Learned estimates of DFT results (not first-principles results)

1. tetragonal KLi₂VS₄ in I4̄2m, (102) facet: ML-r²SCAN+rVV10 surface energy 0.39 J/m²
2. Fr2AgScCl6 in I4/mmm: ML-r²SCAN+rVV10 energy of formation -2.14 eV per atom
3. amorphous SiO₂/HfO₂ with a mixed-oxide dipole layer (75% Ce, 25% P): ML-r2SCAN (remark: a learned potential made the glass; this method failed a lab check; the HfO2 is largely crystalline) threshold shift -0.562 V
4. trigonal NiHf₃S₆ in P31m: ML-HSE06 estimated band gap 1.04 eV
5. tantalum in ruthenium at 500 K: ML-r2SCAN free energy of segregation to grain boundaries -0.26 eV
6. InSb/Al₀.₄₃₇₅Ga₀.₅₆₂₅As₀.₁₂₅Sb₀.₈₇₅ heterojunction, pseudomorphic on GaSb(001): ML-HSE06 with spin–orbit coupling (remark: this method failed a lab check) electron barrier from the first layer into the second 0.43 eV
7. monoclinic CrP₃O₉ in C2/c, (101̄) facet: ML-r²SCAN+U ionization potential 7.42 eV
8. amorphous Zr₀.₄₈La₀.₃₉Hf₀.₁₃O₁.₈: ML-r2SCAN (remark: a learned potential made the glass) static dielectric constant 24.1
9. amorphous Ga96In4 oxide: ML-r2SCAN (remark: a learned potential made the glass) static dielectric constant 11.4
10. amorphous Al₀.₂₉Ga₀.₂₈Te₀.₂₃Bi₀.₁₅Se₀.₀₅: an ML model of a learned potential density 4.85 g/cm³
11. monoclinic Zn₃Cd₃SiBi₄S in C2/m: ML-r2SCAN shear modulus 18.0 GPa
12. Nb2AuAl3 in P63/mmc, (10-13) surface: ML-r2SCAN surface energy 2.14 J/m²
13. In₀.₅Al₀.₅P/GaAs₀.₀₆₂₅P₀.₉₃₇₅ heterojunction, pseudomorphic on GaAs(001): ML-HSE06 with spin–orbit coupling (remark: this method failed a lab check) electron barrier from the first layer into the second -0.09 eV
14. Ni11SbMo5As4 in P4/nmm: ML-r2SCAN energy of formation -0.16 eV per atom
15. amorphous yttrium silicon oxynitride (Y₀.₈₃Si₀.₁₇O₀.₆₃₄N₀.₆₃₄): ML-r2SCAN (remark: a learned potential made the glass) static dielectric constant 19.7
16. Ba₀.₅Ca₀.₅Hf₀.₂₅Sn₀.₇₅O₃/LaAl₀.₂₅Ga₀.₇₅O₃ heterojunction, pseudomorphic on PrScO₃(001): an ML model of a dielectric-dependent hybrid with spin–orbit coupling (remark: this method failed a lab check) electron barrier from the first layer into the second 1.07 eV
17. triclinic Rb₂SrAl₂F₁₀ in P1̄: ML-r2SCAN energy of formation -3.77 eV per atom
18. rhombohedral NpB₆O₁₂ in R3̄, temperature: 300: ML-r2SCAN mean lattice thermal conductivity with one isotope of each element at 300 K by the Boltzmann equation in r2SCAN 2.63 W/(m K)
19. amorphous Ta₀.₅Si₀.₃₁Ti₀.₁₉O₂.₂₅: ML-HSE06 (remark: a learned potential made the glass) estimated gap with tail states 4.57 eV
20. Al0.625Ga0.375P/AlP on GaP(001): ML-HSE06 with spin–orbit coupling (remark: this method failed a lab check) electron barrier from the first layer into the second -0.23 eV
21. monoclinic LiSrSbS₃ in P2₁/c: ML-r2SCAN static permittivity 13.5
22. Cu(001)–InTaO₄(1̄11) interface: ML-r²SCAN+rVV10 (remark: this method failed a lab check) work of separation 1.26 J/m²
23. monoclinic Ni₂MnHf₃(PO₄)₆ in P2₁/c: ML-r²SCAN+U mean electron mass 32 electron masses
24. Zn5Se4S in R3m: ML-r2SCAN (remark: without LO-TO splitting) top optical phonon 311 cm⁻¹